Neural-network predictions for possibly hypothetical materials (not calculations)

ML-r²SCAN run on (210)-oriented AuSr surface (Pnma, #62) finished: WF = 2.69 eV
ML-r²SCAN run on (211)-oriented Ca2Sr5O2 surface (Imma, #74) finished: WF = 2.60 eV